Ta₆TiCu₂ (space group P3); ML-r²SCAN+rVV10; K_0 193 GPa
film of CuPd (110) on Si-ended 312 MAX-type Ti₃SiC₂ (0001); ML-r²SCAN+rVV10 (remark: this method failed a lab check); work of separation W_sep 3.9 J/m2
ordered Al₂Si₀.₂₅Ge₀.₇₅S (space group I4̄2d), F dopant on a S site (FS), in the growth that favours it most; ML-r²SCAN with HSE06 band edges (remark: further charges may be stable); formation energy with the Fermi level at midgap 1.6 eV
RuIrO₅ (space group Pmn2₁); ML-DFT-HSE06; estimated band gap 0.0 eV
Sr₁₂H₁₅FOSe (space group P1̄); ML-r²SCAN+rVV10; CBM effective mass 1.4 m_0
Cu₂CdGeTe₄ (space group P2₁); ML-HSE06 with spin-orbit coupling where it matters, averaged at 300 K, over all directions; average hole effective mass (HSE06) 0.4 m_0
Sc₉Zn₂As (space group C2/c); ML-DFT-r2SCAN; plasma frequency 1.3 eV
ordered MgSn₀.₅Ge₀.₅As₂ (space group P1̄); ML-DFT-r2SCAN; m_h* 0.5 m_0
Mg₃Co₆Ni₃Sn₁₂Pd₇ (space group Amm2); ML-DFT-r2SCAN; plasma frequency 2.6 eV
Au2HfS3 (space group P-1); ML-r²SCAN+rVV10; estimated band gap 0.7 eV
ordered Mg₀.₅Cd₀.₂₅Zn₀.₂₅S (space group I4̄2m), missing Zn atom (VZn); ML-DD-RSH-CAM (remark: further charges may be stable); acceptor ionization energy (0/-) 2.0 eV
single-layer WSe₂/a-HfO₂ interface; ML-r²SCAN with hybrid band edges (remark: a learned potential made the glass; this method failed a lab check); conduction band offset (CBO, barrier for electrons) 1.5 eV
a-SiBON (26.3 at.% Si, 10.7 at.% B, 51.7 at.% O and 11.3 at.% N); ML-r²SCAN with HSE06's shift (remark: a learned potential made the glass; this method failed a lab check); estimated E_Tauc 5.9 eV
Ta₅V₅Zn₂Mo₈ (space group P4mm); ML-r²SCAN, quasi-harmonic to first order; mean linear thermal expansion coefficient at room temperature from r2SCAN 7 ppm/°C
As2O3 (space group P21/c), Ge on As's site; an ML model of the study of a defect (r²SCAN+rVV10, against HSE06's band edges) (remark: further charges may be stable); defect formation energy E_f (E_F at midgap, most favorable chemical potentials) 1.4 eV
Zr₂Ag/AlN (0001̄); ML-r²SCAN with HSE06 band edges (remark: this method failed a lab check); barrier height Φ_Bn 1.3 eV